Estimated by a model fitted to DFT

the TaO2(100) (P4_2/mnm)/SiO2(10-11) (P3_221) interface was studied in estimated r2SCAN+rVV10 (remark: this method failed a lab check: work of separation), where its ideal work of separation equals 2.4 J/m2.
Within estimated r2SCAN+rVV10, the WSi2(001) (I4/mmm)/Nb2B3(111) (Cmcm) interface is found to have an ideal work of separation of 3.7 J/m2.
Within estimated r2SCAN+rVV10, the CdSe(110) (F-43m)/KN3(100) (I4/mcm) interface is found to have an ideal work of separation of 0.4 J/m2.
Within estimated r2SCAN+rVV10, the LaBr3(11-20) (P6_3/m)/PtF4(010) (Fdd2) interface is found to have an ideal work of separation of 0.7 J/m2.
Pd(001) on scheelite-type BaWO4(101) was studied in estimated r2SCAN+rVV10 (remark: this method failed a lab check: a work of adhesion's change between two substrates), where its ideal work of separation equals 0.7 J/m2.
the ZrTe2(0001) (P-3m1)/Ti2C(111) (Fd-3m) interface was studied in estimated r2SCAN+rVV10, where its ideal work of separation equals 2.2 J/m2.
the MnPt(110) (P4/mmm)/NiSb(10-10) (P6_3/mmc) interface was studied in estimated r2SCAN+rVV10, where its ideal work of separation equals 2.3 J/m2.
Within estimated r2SCAN+rVV10, the TaN(10-10) (P-62m)/W2C(010) (Pbcn) interface is found to have an ideal work of separation of 5.1 J/m2.
the MgB4(101) (Pnma)/K3AuO(110) (Pm-3m) interface was studied in estimated r2SCAN+rVV10, where its ideal work of separation equals 1.1 J/m2.
the RuAl(100) (Pm-3m)/ZrB2(10-11) (P6/mmm) interface was studied in estimated r2SCAN+rVV10, where its ideal work of separation equals 5.6 J/m2.
the C(0001) (P6_3/mmc)/Ta3AlC2(0001) (P6_3/mmc) interface was studied in estimated r2SCAN+rVV10, where its ideal work of separation equals 0.9 J/m2.
Within estimated r2SCAN+rVV10, the W2C(101) (Pbcn)/TiRu(100) (Pm-3m) interface is found to have an ideal work of separation of 5.7 J/m2.
Within estimated r2SCAN+rVV10, Mg(0001) on TaN-terminated ε-Fe2N-type Ta2N(−12−11) (remark: this method has passed no lab check, and failed one on pairs that react) is found to have an ideal work of separation of 2.5 J/m2.
Ce(001) on rock salt-type BaO(110) was studied in estimated r2SCAN+rVV10 (remark: this method failed a lab check: a work of adhesion's change between two substrates), where its ideal work of separation equals 1.6 J/m2.
Within estimated r2SCAN+rVV10, the NaInS2(10-14) (R-3m)/InGaP2(001) (P-4m2) [zincblende (100)] interface is found to have an ideal work of separation of 0.8 J/m2.
Within estimated r2SCAN+rVV10, the Sr(0001) (P6_3/mmc)/SrS(100) (Fm-3m) interface (remark: this method failed a lab check: work of separation) is found to have an ideal work of separation of 0.5 J/m2.
Within estimated r2SCAN+rVV10, the Ti3O(10-10) (P-31c)/Co(10-11) (P6_3/mmc) interface is found to have an ideal work of separation of 4.3 J/m2.
Within estimated r2SCAN+rVV10, the Sn(100) (I4_1/amd)/BaMoO4(001) (I4_1/a) interface (remark: this method failed a lab check: work of separation) is found to have an ideal work of separation of 0.4 J/m2.
the YGe(111) (Cmcm)/AgAlTe2(101) (I-42d) interface was studied in estimated r2SCAN+rVV10 (remark: this method failed a lab check: work of separation), where its ideal work of separation equals 1 J/m2.
Within estimated r2SCAN+rVV10, the Ir2P(100) (Fm-3m)/SrCu2O2(100) (I4_1/amd) interface (remark: this method failed a lab check: work of separation) is found to have an ideal work of separation of 2.1 J/m2.
the YF3(111) (Pnma)/As2Te3(001) (C2/m) interface was studied in estimated r2SCAN+rVV10, where its ideal work of separation equals 0.4 J/m2.
Within estimated r2SCAN+rVV10, Fe(110) on FeSi-type RhSi(110) (remark: this method has passed no lab check, and failed one on pairs that react) is found to have an ideal work of separation of 3.7 J/m2.
Within estimated r2SCAN+rVV10, the LaMg(110) (Pm-3m)/RbTmS2(0001) (R-3m) interface (remark: this method failed a lab check: work of separation) is found to have an ideal work of separation of 0.2 J/m2.
the SrZrO3(101) (Pnma)/Rb2Se3(010) (Cmc2_1) interface was studied in estimated r2SCAN+rVV10, where its ideal work of separation equals 0.8 J/m2.